ML-rev-vdW-DF2 gives Ca2Te5I2 [Cmcm, #63] an E_f of -0.86 eV atom⁻¹.